These calculated values have been blurred a little, so none is exact.

Applied to 1L-HfSeS/1L-PtSSe, approximate r2SCAN+rVV10 with HSE06 band edges gives the conduction band offset (HfSeS relative to PtSSe) as about -0.66 eV.
Note that the approximate r2SCAN+rVV10 with HSE06 band edges conduction band offset (TeO₂ relative to BiOI) for 1L-TeO₂/1L-BiOI is 1.91 eV.
The approximate r2SCAN+rVV10 with HSE06 band edges functional places the conduction band offset (MgBr₂ relative to HfS₂) for 1L-MgBr₂/1L-HfS₂ at 2.63 eV.
Property: conduction band offset (HfSe₃ relative to GaSe); system: 1L-HfSe₃/1L-GaSe; approximate r2SCAN+rVV10 with HSE06 band edges value: about -1.06 eV.
Our approximate r2SCAN+rVV10 with HSE06 band edges estimate of the conduction band offset (PtSTe relative to MoSe₂) for 1L-PtSTe/1L-MoSe₂ is about -0.01 eV.
Checked the approximate r2SCAN+rVV10 with HSE06 band edges conduction band offset (HfSe₂ relative to BiTeI) for 1L-HfSe₂/1L-BiTeI and got -0.1 eV.
For 1L-GaS/1L-GaTe, the conduction band offset (GaS relative to GaTe) at the approximate r2SCAN+rVV10 with HSE06 band edges level of theory is 0.25 eV.
Method: approximate r2SCAN+rVV10 with HSE06 band edges; property: conduction band offset (WSeS relative to ZrSeS); structure: 1L-WSeS/1L-ZrSeS; value: 1.4 eV.
The approximate r2SCAN+rVV10 with HSE06 band edges result for the conduction band offset (In₂Se₃-tet relative to PtSeTe) of 1L-In2Se3-tet/1L-PtSeTe is about -0.39 eV.
Estimated conduction band offset (BiOBr relative to MoSi₂N₄) for 1L-BiOBr/1L-MoSi₂N₄ (approximate r2SCAN+rVV10 with HSE06 band edges): -1.8 eV.
The approximate r2SCAN+rVV10 with HSE06 band edges result for the conduction band offset (WTeSe relative to GaS) of 1L-WTeSe/1L-GaS is about -0.71 eV.
Method: approximate r2SCAN+rVV10 with HSE06 band edges; property: conduction band offset (ZrSSe relative to SnSe₂); structure: ZrSSe on SnSe2; value: 0.2 eV.
The approximate r2SCAN+rVV10 with HSE06 band edges result for the conduction band offset (Sb₂Te₂Se relative to ZrNBr) of 1L-Sb₂Te₂Se/1L-ZrNBr is 0.27 eV.
